crystal; symmetry; method; me* [m_0]
TlKO2; R-3m, #166; ML-r²SCAN; 0.29
MgY6Si2Te14; P3, #143; ML-r²SCAN; 0.67
Al8Be2TeAs8Se; Imm2, #44; ML-r²SCAN; 0.39
MgAl2O4·2H2O; Fddd; ML-r²SCAN+rVV10; 0.46
C18H12N2O2; P-1, #2; ML-HSE06 with spin-orbit coupling where it matters, over all directions; 3.9
ScTaO4; P21/c; ML-r²SCAN+rVV10; 0.90
Ni2TeMoO8; P2_12_12, #18; ML-r²SCAN+U; 1.35
HgGe10N2H8Br2; Cmmm, #65; ML-r²SCAN+rVV10; 0.31
Ni2Tl4Rb4SbICl24; C222, #21; ML-r²SCAN+U+rVV10; 1.16
BiNaCs2F6; C2, #5; ML-r²SCAN; 1.89
NaTlMgF6; P42nm; ML-r²SCAN; 0.76
C28H30O2Br2; P-1; ML-r²SCAN+rVV10; 5.7